To the reader: each result here is what a machine-learned model estimates the named functional would give, not a calculation or measurement. Some random noise has been added.

Evaluating the pair binding energy (isolated defects minus complex) for neutral defects for the Re–Ta complex (Re_Mo–Ta_Mo) in molybdenite (molybdenum disulfide) (P6₃/mmc) with ML-predicted hybrid DFT (HSE06) gives about 0.2 eV.
Method: ML-predicted r2SCAN+rVV10; property: work of separation (relaxed, with the impurity staying on whichever surface gives the lower energy); structure: Cu3Au (111) on rutile-type IrO2 (110) with Cl at an areal density of 6.7 nm^-2 trapped beneath the film (remark: this method has passed no lab check, and failed one on pairs that react); value: 0.71 J/m2.
ML-predicted hybrid DFT (HSE06) | the palladium–hafnium complex (Pd$_{\mathrm{i}}$–Hf$_{\mathrm{i}}$) in zinc-blende CdTe (#216) | E$_{bind}$ (positive = bound) for neutral pair from neutral constituents | 1.5 eV
For reference, the ML-predicted DFT (r2SCAN) bulk-to-interface segregation energy for the H_i defect at the interface between NiSi2 and Ge (111) (remark: an idealized interface) is -1.2 eV.
Our ML-predicted hybrid DFT (HSE06) estimate of the overall cluster binding energy (all species neutral, positive when more stable than the fully separated parts) for a vacant site bordered by two P and one Be in substitutional positions in Si is 4.82 eV.
The ML-predicted DFT (r2SCAN) result for the segregation energy (minimum dopant energy over interface sites minus its energy within the semiconductor) of an interstitial Ag atom at the interface that Ge (001) forms with TiPt3 (remark: an idealized interface) is about -1.7 eV.
For Bi on Si's site next to interstitial Ag in diamond cubic Si (Fd-3m), the ML-predicted hybrid DFT (HSE06) pair binding energy (neutral pair from neutral constituents, > 0 is attractive) is -0.1 eV.
For reference, the ML-predicted r2SCAN+rVV10 work of adhesion (energy per area to part the interface into relaxed surfaces, leaving the impurity where the energy is lower) for Rh (111) on monazite-type LaPO4 (010) with 3.5e14 C atoms per square centimetre where the two meet (remark: this method failed a lab check: a work of adhesion's change between two substrates) is 0.6 J/m2.
What does ML-predicted DFT (r2SCAN) give for the relaxed adhesion energy (work per area to split the interface, minimized over which surface keeps the impurity) of the Au (111)-on-Sr-terminated orthorhombic perovskite-type SrHfO3 (101) interface carrying an amount of H equivalent to 0.65 ML (remark: not checked against measurements)? 0.9 J/m2.
Using ML-predicted DFT (r2SCAN), we find that the relaxed adhesion energy (work per area to split the interface, minimized over which surface keeps the impurity) for a film of Au (001) on rutile-type IrO2 (101) with H at 0.83 monolayer coverage at the interface (remark: not checked against measurements) is about 0.4 J/m2.
ML-predicted DFT (r2SCAN) dopant segregation energy (positive if the dopant prefers the semiconductor interior to every interface site) for N substituting for Ge at the interface between Ru2Si and Ge (111) (remark: an idealized interface): -2.4 eV.
The ML-predicted r2SCAN+rVV10 number for the relaxed separation work (lower of the values for leaving the impurity on the film or on the substrate) of Sn (100) in contact with ZrO2 (110) (polar orthorhombic hafnia type) across an interface containing an amount of F equivalent to 1.08 ML (remark: this method failed a lab check: a work of adhesion's change between two substrates) is 1.80 J/m2.
The table lists the ML-predicted hybrid DFT (HSE06) binding energy (positive if they attract) (between neutral defects) for Pd on Ge's site next to interstitial Ru in zinc-blende SiGe (F-43m, an ordered alloy) as about 2.1 eV.
